Surrogate-model predictions

compound	functional	ideal work of separation [J/m2]
cobalt aluminide (110) [Pm3̄m] grown on trivanadium silicide (100) [Pm3̄n]	ML-estimated r2SCAN+rVV10	4.24
platinum(110) [Fm3̄m] grown on PaAs(100) [Fm3̄m]	ML-estimated r2SCAN+rVV10	4.58
ditantalum boride (211) [I4/mcm] grown on copper(100) [Fm3̄m]	ML-estimated r2SCAN+rVV10	3.77
Fd-3m Ge(100) on Fm-3m CaTe(100)	ML-estimated r2SCAN+rVV10	0.67